Rough figures, taken from calculations and perturbed at random

[approximate HSE06] monoclinic HfO2 [P21/c], C_O-V_O pair: reaction energy gain for C_O(-2) + v_O(+1) → C_O–v_O(-1) = 0.98 eV